Every entry in this file is a machine-learned estimate of what the listed functional would return, not a calculated or measured result. Some random noise has been added.

Going by ML-r2SCAN, the interfacial dopant segregation energy for the Rh/Si (100) interface with F at an interstitial site (remark: an idealized interface) should be -1.4 eV.
We report the ML-r2SCAN+rVV10 interfacial work of separation (both surfaces relaxed, impurity retained by the one that binds it more strongly) for the Mo (110)-on-PtSi (111) interface carrying F impurities at 1.4e15 cm⁻² (remark: this method has passed no lab check, and failed one on pairs that react) as 0.5 J m⁻².
The solute segregation energy (energy with the dopant at its preferred interface site less that with it in the semiconductor) obtained with ML-r2SCAN for Cu at an interstitial site at the boundary between Si (111) and a film of ErS (remark: an idealized interface) is -1.8 eV.
The binding energy (positive if they attract) (between neutral defects) obtained with ML-HSE06 for the complex formed by an interstitial Au atom and an interstitial B atom (Auᵢ–Bᵢ) in α-Ge is about 1.5 eV.
In the ML-r2SCAN+rVV10 description of Au (111) on Mo-terminated Mo₃Si (001) with an amount of F equivalent to 1 ML where the two meet (remark: this method has passed no lab check, and failed one on pairs that react), the relaxed work of separation (impurity left on the energetically preferred surface) is about 0.3 J m⁻².
Density functional theory with ML-HSE06 puts the binding energy for neutral pair from neutral constituents (positive if bound) for fluorine incorporated on the oxygen sublattice next to rhenium incorporated on the zirconium sublattice in baddeleyite (zirconium oxide) at 3.41 eV.
The predicted relaxed separation energy per unit area for a film of Ir (111) on Ti-terminated Ti₂AlN (0001) with 13.1 S atoms per square nanometre at the interface (remark: this method has passed no lab check, and failed one on pairs that react), using ML-r2SCAN+rVV10, is about 1.2 J m⁻².
Next is the ScGa₂/Si (100) heterointerface hosting substitutional P on the Si site (remark: an idealized interface), where ML-r2SCAN puts the best-site segregation energy at -0.9 eV.
